crystal	symmetry	case	functional	result
NiAg2Pd(111) surface	Fm-3m, No. 225	-	ML-r2SCAN meta-GGA	isotropic surface stress f (tensile positive) 1.47 N/m
ZrAg5In	I-4m2, No. 119	-	ML-r2SCAN meta-GGA	Poisson ratio 0.365
InLiO3	P2_1/m, No. 11	-	ML-r2SCAN+U shifted to the HSE06 gap	direct contribution to the absorption coefficient at 589 nm 0.0 per μm
K6Tm4AlRhO12	Pmn2_1, No. 31	-	ML-r2SCAN + SOC	conduction-band spin-splitting coefficient α 0.0604 eV Å
K2ZrSn3O9	P63/m	-	ML-r2SCAN + SOC	hole-band spin splitting 0.00 meV
Ca2Hf7O16	R-3, No. 148	at a temperature of 300 K	ML-r2SCAN meta-GGA	median phonon MFP for thermal transport 44 nm
Ba3MoN4	Pmn2_1, No. 31	-	ML-r2SCAN meta-GGA	maximum energy harvesting figure of merit 16.81 GPa
DyRh2Ge2	I4/mmm, No. 139	-	ML-r2SCAN meta-GGA	stiffness matrix element C44 68.8 GPa
Ta4Rh5Zr	P4/mmm, No. 123	-	ML-r2SCAN meta-GGA	highest plasma frequency ωp in any direction 6.72 eV
Sr3AuAlGa2	Imm2, No. 44	-	ML-r2SCAN meta-GGA	absorption cross section per particle volume (C_abs/V) for a small sphere immersed in water, 700 to 1350 nm 6.31 μm²/μm³
tristrontium silicate	P-1, No. 2	-	ML-r2SCAN shifted to the HSE06 gap	n(0) 1.73
Ge/In0.125Al0.25Ga0.625Sb (substrate: Si(001))	-	-	ML-HSE06 + SOC	estimated band gap Eg of Ge 0.534 eV